Machine-learning estimates

ML-r2SCAN run on tetragonal TiSe₄ (I4/m) finished: ρ0λ product = 83 ×10⁻¹⁶ Ω m²